A fitted model's guesses (not calculations):

With ML-r2SCAN, we obtain for Ag₃Ru₂IrZr₂Hf (Amm2) a cohesive energy (E_coh) of 5.49 eV/atom.
With ML-r²SCAN+rVV10, we obtain for Ge₇H₇MnCl₇O (I4̄m2) a lattice vibrational free energy at 50 K of 92.9 meV/atom.